# Values estimated by a neural network for real and hypothetical materials (not simulated directly)

| compound | functional | unrelaxed work of separation [J/m²] |
|---|---|---|
| monolayer MoSi2N4 on Pd(110) | ML-r2SCAN+rVV10 | 0.7 |